Estimated by a model fitted to DFT

* wurtzite GaN, complex of Li on the Ga site and N in place of one Ga atom: ML-predicted HSE06 (remark: shallow levels aren't counted) -1/-2 thermodynamic level below the CBM 0.46 eV